Machine-learning estimates, not calculations

Within estimated HSE06, the Cd_Hf-P_Hf complex in polar orthorhombic HfO2 is found to have a charge-neutral pair binding energy of 4.2 eV.